# Surrogate-model predictions for known or invented materials

compound & symmetry & case & method & remark & result \\
\hline
Ca$_{4}$MgZn$_{5}$ & P4/mmm, no. 123 & Ca_Mg + Mg_Ca antisite pair, charge: 0 & ML-r2SCAN meta-GGA & - & total energy change on exchanging the positions of two nearby atoms 0.28 eV \\
SnTaIr$_{2}$Al & I$\bar{4}$m2, no. 119 & - & ML-r2SCAN meta-GGA & - & plasma energy 2.94 eV \\
LaNiScS$_{3}$ & P2$_{1}$/m, no. 11 & Ni_La + La_Ni antisite pair, charge: 0 & ML-r2SCAN meta-GGA & - & total energy change on exchanging the positions of two nearby atoms 4.43 eV \\
film of Ni(001) on LiTaO$_{3}$(11$\bar{2}$0) & - & - & ML-r²SCAN+rVV10 & this method failed a lab check & separation work 1.76 J/m² \\
AcCrOSe$_{2}$ & C2/m, no. 12 & (021) surface & ML-r2SCAN meta-GGA & - & surface energy 0.80 J/m² \\
P21/m Ta2Se3(10-1) on Fm-3m ScN(100) & - & - & ML-r²SCAN+rVV10 & this method failed a lab check & ideal work of separation (W$_{sep}$) 0.52 J/m² \\
Hf$_{2}$SiSe & P6$_{3}$/mmc, no. 194 & (10$\bar{1}$1) surface & an ML model of the study of adsorption in HSE06 (starting from r²SCAN's structures) & - & HSE06 adsorption energy of N -1.88 eV \\
Rb$_{2}$PbP$_{2}$O$_{7}$ & C2/c, no. 15 & - & ML-r2SCAN meta-GGA & - & bulk modulus 38.3 GPa \\
interface of BaSnO$_{3}$ with LaY$_{0.25}$Al$_{0.75}$O$_{3}$, pseudomorphic on KTaO$_{3}$(001) & - & - & an ML model of a dielectric-dependent hybrid + spin-orbit coupling & this method failed a lab check & E$_{c}$(LaAl$_{0.75}$Y$_{0.25}$O$_{3}$) - E$_{c}$(BaSnO$_{3}$) 3.23 eV \\
Ag2Te3O8 & P212121 & - & ML-r2SCAN meta-GGA & - & valence-band hole effective mass 8.4 m_e \\
Eu$_{2}$HgO$_{2}$(O$_{2}$) & C2/m, no. 12 & (312) surface & ML-r2SCAN meta-GGA & - & valence band maximum below the vacuum level 5.13 eV \\
amorphous SiO$_{2}$/HfO$_{2}$ with a mixed-oxide dipole layer (75% Mg, 25% Na) & - & - & ML-r2SCAN meta-GGA & a learned potential made the glass; this method failed a lab check; the HfO2 is largely crystalline & ΔVt -0.754 V \\
Bi$_{2}$MgO$_{6}$(101) [P4$_{2}$/mnm] with a GeSe(100) [Pnma] overlayer & - & - & ML-r²SCAN+rVV10 with HSE06 band edges & - & E$_{v}$(GeSe) - E$_{v}$(Bi$_{2}$MgO$_{6}$) 1.41 eV \\
BeAl$_{6}$SiP$_{8}$ & Pmn2$_{1}$, no. 31 & (110) surface & ML-r2SCAN meta-GGA & - & surface energy 0.90 J/m² \\
Cs$_{2}$Ca$_{4}$H$_{12}$Pd$_{2}$Pt & Pc, no. 7 & - & ML-r2SCAN meta-GGA & - & electron band mass 1.04 m_e \\
SbSi$_{3}$/a-ZrO$_{2}$ & - & - & ML-r2SCAN meta-GGA & a learned potential made the glass; this method failed a lab check & effective work function 3.92 eV \\
a-W$_{44}$Y$_{34}$Al$_{13}$Ta$_{9}$ & - & - & ML-r2SCAN meta-GGA & a learned potential made the glass; the modulus is about 15% above a fully relaxed glass's & modulus of elasticity 88 GPa \\
ZnHf(BO3)2 & R-3 & - & ML-r2SCAN meta-GGA & without LO-TO splitting & highest Γ-point phonon frequency 1237 cm⁻¹ \\
W(111)–1L-ZrSe$_{2}$ interface & - & - & ML-r²SCAN+rVV10 & - & work of separation without relaxation 1.98 J/m² \\
interface of AgTaO$_{3}$ with KTaO$_{3}$, pseudomorphic on LaAl$_{0.5}$In$_{0.5}$O$_{3}$(001) & - & - & an ML model of a dielectric-dependent hybrid + spin-orbit coupling & this method failed a lab check & E$_{v}$(AgTaO$_{3}$) - E$_{v}$(KTaO$_{3}$) 0.66 eV \\
KHo$_{2}$AgSe$_{4}$ & Cmcm, no. 63 & - & ML-HSE06 hybrid DFT & - & electronic contribution to the dielectric constant 6.02 \\
Ti$_{2}$Ga deposited on H-terminated diamond(111) & - & - & ML-r²SCAN with HSE06 band edges & this method failed a lab check & Schottky barrier height for electrons 4.78 eV \\
Zn$_{2}$SiO$_{4}$ & Pnma, no. 62 & Mn$_{\mathrm{Zn}}$, under the most favorable growth conditions for the defect & ML-r²SCAN with HSE06 band edges & further charges may be stable & E$_{form}$ (E$_{F}$ at midgap) 0.03 eV \\
RhGa deposited on CdSe(0001) & - & - & ML-r2SCAN meta-GGA & - & interface energy 0.94 J/m² \\